Machine-learning estimates, not calculations

GaN in P63mc, Ru migration by the interstitial mechanism, wurtzite, charge +1; surrogate r2SCAN; migration barrier 1.22 eV
tetragonal ZrO2, Si(i) diffusion, net charge 0; estimated HSE06; migration barrier 1.38 eV
zircon-type ZrSiO4, La(i) diffusion, triply positive; surrogate r2SCAN; migration barrier 1.27 eV
GaSb, Y(i) diffusion, triply positive; ML-HSE06; migration barrier 1.43 eV